Output of a DFT surrogate for possibly hypothetical materials (not simulated directly):

At the ML-r2SCAN level, monoclinic Cu4ZnSc3Hf4 (space group C2/m) shows an average interband contribution to Im(ε) in the 800–2500 nm range of 41.3.
At the ML-r2SCAN level, Ba2Ag4In3Si (space group P-4m2) shows an average interband contribution to Im(ε) in the 800–2500 nm range of 38.0.
According to ML-r2SCAN, Sr2Pt4AgZn3 (space group P-4m2) has an average interband contribution to Im(ε) in the 800–2500 nm range of 35.3.
At the ML-r2SCAN level, Mg2Pd2Bi (space group P4/mbm) shows an average interband contribution to Im(ε) in the 800–2500 nm range of 42.4.
At the ML-r2SCAN level, tetragonal AlGaPd (space group P42/mmc) shows an average interband contribution to Im(ε) in the 800–2500 nm range of 19.7.
At the ML-r2SCAN level, cubic InRhMg2 (space group Fm-3m) shows an average interband contribution to Im(ε) in the 800–2500 nm range of 16.5.
At the ML-r2SCAN level, monoclinic NiCuY2Si2C (space group Cm) shows an average interband contribution to Im(ε) in the 800–2500 nm range of 24.2.
At the ML-r2SCAN level, tetragonal Sn3Pt12Nb (space group P4/mmm) shows an average interband contribution to Im(ε) in the 800–2500 nm range of 28.8.
According to ML-r2SCAN, trigonal Au8Pb3Bi2NiCa6 (space group P3m1) has an average interband contribution to Im(ε) in the 800–2500 nm range of 32.1.
At the ML-r2SCAN level, cubic Al8Ir4V3 (space group Pm-3m) shows an average interband contribution to Im(ε) in the 800–2500 nm range of 25.6.
According to ML-r²SCAN+rVV10, monoclinic Zr6P5As (space group C2/m) has an average interband contribution to Im(ε) in the 800–2500 nm range of 19.5.
According to ML-r2SCAN, monoclinic La5N6 (space group C2/m) has an average interband contribution to Im(ε) in the 800–2500 nm range of 6.4.
At the ML-r2SCAN level, Mg4Sc3Al3In2 (space group P4/mmm) shows an average interband contribution to Im(ε) in the 800–2500 nm range of 36.7.
At the ML-r2SCAN level, monoclinic Zn4IrPt (space group C2/m) shows an average interband contribution to Im(ε) in the 800–2500 nm range of 24.2.
At the ML-r2SCAN level, rhombohedral Zn4In3Zr (space group R-3m) shows an average interband contribution to Im(ε) in the 800–2500 nm range of 46.8.
At the ML-r2SCAN level, rhombohedral BiCu2Sc2Mg2La (space group R-3m) shows an average interband contribution to Im(ε) in the 800–2500 nm range of 32.9.